Estimates from a network trained on simulations for possibly hypothetical materials (not simulated directly)

Mg2OF3 [P3m1]
functional: ML-r²SCAN+U
remark: without LO-TO splitting
top optical phonon: 841 cm⁻¹

monolayer SnO on RuAl(110)
functional: ML-r²SCAN+rVV10
unrelaxed work of separation: 2.0 J/m²